# Output of a DFT surrogate for possibly hypothetical materials (not first-principles results)

* amorphous B55Ba45 oxide: ML-r²SCAN+rVV10 (remark: a learned potential made the glass) mass density 4.24 g/cm³
* SiO2-doped MgO glass (10 mol% SiO2): ML-r²SCAN+rVV10 (remark: a learned potential made the glass) mass density 2.93 g/cm³